crystal & functional & remark & dens. [g/cm³] \\
\hline
amorphous Co47Cu28Hf25 & ML-DFT-r2SCAN & a learned potential made the glass & 11.12 \\
a-Ga17Sb5P78 (at.%) & ML-r2SCAN+rVV10 & a learned potential made the glass & 3.43 \\
amorphous S43Sb11Te46 & ML-r2SCAN+rVV10 & a learned potential made the glass & 4.60 \\
amorphous Ca57Si43 oxynitride with 50% N & ML-r2SCAN+rVV10 & a learned potential made the glass & 2.95 \\